These calculated values have been blurred a little, so none is exact

baddeleyite-type hafnium oxide, complex formed by an interstitial Li atom and Hf-site Mg by approximate DFT-HSE06 (remark: the host may rearrange around Mg_Hf–Li_i(+1); the host may rearrange around Mg_Hf(+2)) -> association energy for Fermi level at the host's own trapped hole's level (positive if bound) 0.23 eV